Machine-learning estimates, not calculations

* monoclinic HfO2 [P21/c], complex of Ba on the Hf sublattice and a single Fe interstitial at nearest-neighbour separation: estimated HSE06 pair binding energy (Ba_Hf(-1) + Fe_i(+3) → Ba_Hf–Fe_i(+2)) 1.85 eV
* wurtzite GaN, one Mn atom in an interstitial position paired with Al on the Ga sublattice at nearest-neighbour distance: surrogate HSE06 binding energy for Al_Ga(0) + Mn_i(0) → Al_Ga–Mn_i(0) 0.06 eV
* silicon, complex of the Pd-on-Si substitution and Al at a site normally held by Si at nearest-neighbour separation: ML-predicted HSE06 E_B (neutral) 1.27 eV
* diamond-cubic Ge, nearest-neighbour configuration of one Ta atom in place of a host Ge atom and Sn on the Ge sublattice: surrogate HSE06 binding energy evaluated at mid-gap 0.06 eV
* β-Ga2O3 [C2/m], Fe substituting for Ga as a nearest neighbour of the Ni interstitial: ML-estimated HSE06 binding energy (positive if they attract) (Fe_Ga(-1) + Ni_i(0) → Fe_Ga–Ni_i(-1)) 0.46 eV
* β-Si3N4, one Na atom in place of a host Si atom directly beside the Mn-on-Si substitution: ML-estimated HSE06 binding energy when E_F lies at mid-gap 0.03 eV
* α-quartz SiO2, first-neighbour pair formed by an extra Cu atom between lattice sites and the O vacancy: ML-HSE06 energy lowering upon pairing, v_O(+2) + Cu_i(+2) → v_O–Cu_i(+4) -2.41 eV
* α-Al2O3, substitutional La on the Al site directly beside an extra F atom between lattice sites: ML-estimated HSE06 complex binding energy for total charge -1 0.66 eV
* HfZrO4 [Pc], B on Zr's site next to Ga on Hf's site, an ordered alloy: estimated HSE06 pair binding energy (B_Zr(+1) + Ga_Hf(0) → B_Zr–Ga_Hf(+1)) 1.17 eV
* cubic Sc2O3 [Ia-3], C on O's site next to Cl on O's site: estimated HSE06 binding energy (Fermi level at mid-gap) 0.38 eV
* 4H-SiC [P63mc], Cl at a site normally held by C as a nearest neighbour of interstitial N: ML-HSE06 stabilization energy of the pair in Cl_C(0) + N_i(-1) → Cl_C–N_i(-1) 1.36 eV
* rock-salt MgO, Hf_Mg-La_Mg complex: ML-HSE06 binding energy (positive if they attract) (Hf_Mg(+1) + La_Mg(+1) → Hf_Mg–La_Mg(+2)) -0.29 eV
* bixbyite In2O3, Cl substituting for O next to Ba occupying one In site: surrogate HSE06 charge-conserving binding energy for Ba_In(-1) + Cl_O(+1) → Ba_In–Cl_O(0) 0.58 eV
* wurtzite AlN [P63mc], Si on Al's site next to interstitial Na: ML-HSE06 pair binding energy at total charge +2 -0.55 eV
* α-SnO [P4/nmm], Y on the Sn sublattice directly beside the P-on-O substitution: ML-HSE06 binding energy (positive if they attract) (P_O(-1) + Y_Sn(+1) → P_O–Y_Sn(0)) 0.3 eV
* C [Fd-3m], single B atom replacing C and a single O interstitial side by side: ML-estimated HSE06 binding energy of the -3 complex -1.49 eV
* SiGe, ordered as zinc blende (the real alloy is random), Pt on Ge's site next to Sc on Ge's site: ML-estimated HSE06 binding energy (positive if they attract) (Fermi level at the conduction band's bottom) -0.07 eV
* monoclinic ZrO2 [P21/c], 1NN complex of the Si_O substitutional defect with substitutional Ba on the Zr site: ML-estimated HSE06 binding energy (positive if they attract) (Fermi level at the conduction band's bottom) -0.69 eV
* rhombohedral perovskite LaAlO3, complex of a Ga_La substitution and substitutional yttrium on the lanthanum sublattice: ML-HSE06 energy released by the reaction Ga_La(-2) + Y_La(0) → Ga_La–Y_La(-2) 0.05 eV
* zinc-blende GaSb, substitutional Mo on the Ga site adjacent to the Co interstitial: ML-predicted HSE06 association energy for Mo_Ga(+1) + Co_i(+1) → Mo_Ga–Co_i(+2) -0.1 eV
* hexagonal La2O3, nearest-neighbor pair of In on the La site and substitutional C on the O sublattice: estimated HSE06 binding energy (positive if they attract) (Fermi level at the conduction band's bottom) -0.16 eV
* wurtzite ZnO [P63mc], nearest-neighbour pair of a vacant O site and a single Ag atom replacing Zn: surrogate HSE06 binding energy (positive if they attract) (Ag_Zn(-1) + v_O(+2) → Ag_Zn–v_O(+1)) 1.71 eV
* anatase TiO2, one Zn atom in place of a host Ti atom with one Ge atom in place of a host Ti atom as its nearest neighbour: surrogate HSE06 binding energy of the complex formed via Ge_Ti(0) + Zn_Ti(-2) → Ge_Ti–Zn_Ti(-2) 0.09 eV
* alpha-quartz GeO2 [P3121], nearest-neighbor pair of titanium at a germanium site and substitutional titanium on the germanium sublattice: ML-predicted HSE06 binding energy in the neutral charge state 0.04 eV
* cubic BN, W_B-Zn_B complex: ML-HSE06 energy gain upon W_B(+1) + Zn_B(-1) → W_B–Zn_B(0) 0.99 eV
* zinc-blende ZnS, single C atom replacing S and the H interstitial side by side: surrogate HSE06 binding energy associated with C_S(-2) + H_i(+1) → C_S–H_i(-1) 2.84 eV